ML-r2SCAN with HSE06 band edges gives a lead-site vacancy in Bi2Pb2O7 (bismuth lead oxide) [C2/c] (Δμ at the growth limit of lowest defect ΔHf) (remark: further charges may be stable) a formation energy for EF in the middle of the band gap of 2.7 eV.
ML-HSE06 gives Na2Ni(CN)4 [Fdd2] an estimated bandgap of 4.1 eV.
ML-r2SCAN0 predicts that GeB4O7 [P21] has an ε(0) of 8.
ML-r2SCAN gives a (110)-oriented surface of orthorhombic Ag2CdGeSe4 (from the bulk band edges) a valence band maximum below the vacuum level of 5.3 eV.